Machine-learning estimates, not calculations

## P63/mmc Co(10-11) on P312 SrGeTeO6(0001)
estimated r2SCAN+rVV10 results
remark: this method failed a lab check: work of separation
W_sep: 0.45 J m-2

## Fd-3m LuRh2(110) on P4132 Ta3Al2C(110)
estimated r2SCAN+rVV10 results
W_sep: 5.41 J m-2

## I4/mmm Ba2ZrO4(001) on F-43m CdTe(100)
estimated r2SCAN+rVV10 results
W_sep: 0.55 J m-2

## orthorhombic PtGeSe(100) with a cubic Ag(110) overlayer
estimated r2SCAN+rVV10 results
remark: this method failed a lab check: work of separation
W_sep: 1.53 J m-2

## R-3m Bi(0001) on Fd-3m YIr2(100)
estimated r2SCAN+rVV10 results
W_sep: 1.62 J m-2

## trigonal Cs2PtC2(10-10) with a monoclinic ZrO2(111) overlayer
estimated r2SCAN+rVV10 results
W_sep: 0.38 J m-2

## I4/mmm In(110) on Cmcm ZrTe5(010)
estimated r2SCAN+rVV10 results
W_sep: 0.45 J m-2

## hexagonal BN(0001) with an orthorhombic Co2Si(101) overlayer
estimated r2SCAN+rVV10 results
remark: this method failed a lab check: work of separation
W_sep: 0.81 J m-2

## Zr(0001)/YPO4(100) (zircon type) stack
estimated r2SCAN+rVV10 results
remark: this method failed a lab check: a work of adhesion's change between two substrates
W_sep: 1.46 J m-2

## cubic GaP(100) with an orthorhombic Cu3Ge(001) overlayer
estimated r2SCAN+rVV10 results
remark: this method failed a lab check: work of separation
W_sep: 1.56 J m-2

## orthorhombic ScSi(010) with a tetragonal Sn(100) overlayer
estimated r2SCAN+rVV10 results
W_sep: 1.68 J m-2

## R-3m Sb(0001) on F-43m GaSb(111)B
estimated r2SCAN+rVV10 results
remark: this method failed a lab check: work of separation
W_sep: 0.44 J m-2